Estimates, from a fitted model

For each compound: ML-estimated Debye temperature [K]; ML-estimated formation enthalpy [eV per atom]; ML-estimated hardness [GPa]
ZrV1.4Se0.45S0.05 | 373, -0.60, 7.8
BaAl3 (R-3m) | 319, -0.28, 3.5
intermetallic Ti4InPd8 | 261, -0.62, 5.0
Pr0.6Ce0.4Co1.8As2 | 315, -0.81, 5.2
Mn3.06Si0.94 | 492, -0.26, 9
Fe2Se3 (iron selenide) | 214, -0.35, 1.8
CaCu2P2 (calcium copper phosphide) | 357, -0.68, 4.0
intermetallic Gd0.96Yb0.04In3 | 186, -0.53, 1.2